Formula, Method, Remark, Formation energy [eV/atom]
Y0.55Si0.45O1.13N0.4 glass, ML-r2SCAN, a learned potential made the glass, -2.90